# Machine-learning estimates for known or invented materials

Hf₄PbO₉ in P4/n, tetragonal was studied in ML-DFT-r2SCAN, where its cohesive energy equals 7.2 eV/atom.

Within ML-DFT-r2SCAN, AlZnIrLa in R3m, rhombohedral is found to have a cohesive energy of 4.7 eV/atom.

ZnCd₂PSCl in Cc, monoclinic was studied in ML-DFT-r2SCAN, where its cohesive energy equals 2.6 eV/atom.

Ca₆I₅Cl₇ in Amm2, orthorhombic was studied in ML-r2SCAN+rVV10, where its cohesive energy equals 4.0 eV/atom.

Sn₄Li₃O₁₂ in P1̄, triclinic was studied in ML-r2SCAN+rVV10, where its cohesive energy equals 4.4 eV/atom.

Sn₄GaSr in Immm, orthorhombic was studied in ML-DFT-r2SCAN, where its cohesive energy equals 3.2 eV/atom.

GaYRb₂Te₄ in P2₁2₁2₁, orthorhombic was studied in ML-r2SCAN+rVV10, where its cohesive energy equals 3.6 eV/atom.

PtRh₂Y₃ in P4/mmm, tetragonal was studied in ML-DFT-r2SCAN, where its cohesive energy equals 5.8 eV/atom.

C₅H₅Br₃AlO in P2₁/c, monoclinic was studied in ML-r2SCAN+rVV10, where its cohesive energy equals 4.6 eV/atom.

VAuS₄ in P4₁22, tetragonal was studied in ML-r2SCAN+rVV10, where its cohesive energy equals 3.9 eV/atom.

Within ML-r2SCAN+rVV10, Tl2RhBr5 in I4mm is found to have a cohesive energy of 2.9 eV/atom.

Within ML-DFT-r2SCAN, Ca6IrAg2 in P21/c is found to have a cohesive energy of 3.0 eV/atom.